# Neural-network predictions for known or invented materials (not simulated directly)

According to ML-r²SCAN, Mg<sub>5</sub>ZnTl<sub>8</sub> in I-4 has a bare plasma frequency ω<sub>pl</sub> of 4.4 eV.
According to ML-r2SCAN+rVV10 with HSE06 band edges, a Lu<sub>2</sub>O<sub>3</sub>(100)/Sc<sub>4</sub>C<sub>3</sub>(100) stack has a valence band discontinuity ΔE<sub>v</sub> (positive if higher in the film) of -4.4 eV.
According to ML-r²SCAN, Mn5Fe7Tc7Ni5 in P4/mmm has a bare plasma frequency ω<sub>pl</sub> of 2.7 eV.
At the ML-r²SCAN level, Ni<sub>6</sub>O<sub>7</sub>(0001) in R-3 shows a work function Φ of 4.7 eV.
According to ML-r2SCAN with HSE06 band edges, Nb substituting for O in LiInMo<sub>3</sub>O<sub>8</sub> in P3m1 (remark: further charges may be stable) has a (0/+1) level relative to the valence band maximum of 1.3 eV.
According to ML-r2SCAN+rVV10 with HSE06 band edges, a Cu<sub>3</sub>NbS<sub>4</sub>(100)/SnO<sub>2</sub>(110) stack, coincidence cell 2 has a valence band discontinuity ΔE<sub>v</sub> (positive if higher in the film) of 2.5 eV.
At the ML-r2SCANh level, BaAu<sub>2</sub>NbS<sub>4</sub> in P-1 shows a predicted electronic band gap of 0.6 eV.
According to ML-r2SCAN+rVV10 with HSE06 band edges, the ML Sb<sub>2</sub>Te<sub>3</sub>/As(01-12) interface (remark: this method failed a lab check) has a Schottky barrier height for electrons of 0.0 eV.
At the ML-r2SCAN with HSE06 band edges level, the Ca<sub>2</sub>N/O-terminated diamond(001) interface (remark: this method failed a lab check) shows a Schottky barrier height for electrons of 3.8 eV.
At the ML-r2SCAN+rVV10 level, RbCs(NH<sub>2</sub>)<sub>2</sub> in Pm shows an E<sub>f</sub> of -0.4 eV per atom.
According to ML-r2SCAN+rVV10, a V(110)/rock salt-structured NbN(110) stack (remark: this method failed a lab check) has a work of separation (WoS) of 4.8 J/m^2.
According to ML-HSE06 + spin-orbit coupling, an In<sub>x</sub>Al<sub>1−x</sub>As (x = 0.1875)/In<sub>0.1875</sub>Al<sub>0.0625</sub>Ga<sub>0.75</sub>Sb heterostructure, strained to In<sub>0.75</sub>Ga<sub>0.25</sub>As (001) (remark: this method failed a lab check) has a conduction band discontinuity ΔE<sub>c</sub> (positive if higher in the second layer) of 0.1 eV.
At the ML-HSE06 level, AlSiON glass (22.6 at.% Al, 17.8 at.% Si, 39.9 at.% O and 19.7 at.% N) (remark: a learned potential made the glass) shows a predicted E<sub>gap</sub> (incl. tail states) of 4.3 eV.
According to ML-r2SCAN+rVV10, Se-Ge-Si glass (44 at.% Ge and 11 at.% Si, balance Se) (remark: a learned potential made the glass) has a ΔE<sub>form</sub> of -0.1 eV per atom.
According to ML-r2SCAN+rVV10, Na<sub>2</sub>SiTeSe<sub>2</sub> in Cmc2<sub>1</sub> has a shear modulus of 9 GPa.
At the ML-HSE06 level, SiTiON glass (31.2 at.% Si, 2.7 at.% Ti, 62.8 at.% O and 3.3 at.% N) (remark: a learned potential made the glass) shows a predicted E<sub>gap</sub> (incl. tail states) of 4.3 eV.
At the ML-r2SCAN+rVV10 level, KRaNbSe<sub>3</sub>S in R3 shows a m<sub>e</sub>* of 1.4 mₑ.
According to ML-r²SCAN, the (010) surface of Ge4Se3S in Pmn21 (from the bulk band edges) has a valence band maximum below the vacuum level of 4.6 eV.
At the ML-r2SCAN+rVV10 level, a Na(110)/wurtzite-structured BeO(11−20) stack (remark: this method failed a lab check) shows a work of separation (WoS) of 0.3 J/m^2.
At the ML-r²SCAN level, LaHf<sub>2</sub>NbC<sub>2</sub>N<sub>2</sub> in R-3m shows a predicted electronic band gap of 0.0 eV.
At the ML-r2SCAN+D3 level, Te-As-Ge-Se-Si glass (31 at.% As, 15 at.% Ge, 10 at.% Se and 4 at.% Si, balance Te) (remark: a learned potential made the glass) shows a predicted E<sub>g</sub> excluding tail states of 1.1 eV.
At the ML-r2SCAN+rVV10 level, Cs<sub>4</sub>PbBr<sub>6</sub> in R-3c shows an E<sub>f</sub> of -1.8 eV per atom.
At the ML-r2SCAN+rVV10 level, SrV<sub>2</sub>Sb<sub>2</sub>Se<sub>7</sub> in Cmc2<sub>1</sub> shows a bulk modulus of 42 GPa.
According to ML-r²SCAN, YbMnIr<sub>4</sub> in P4/nbm has a bulk modulus of 219 GPa.